Machine-learning estimates, not calculations

With ML-r²SCAN+rVV10, we obtain for Zr5Ge3 (10-10) on ScRh3 (110) a work of separation of 4.85 J/m².

With ML-r²SCAN+rVV10, we obtain for ThOS (001) on NiF2 (110) a work of separation of 0.56 J/m².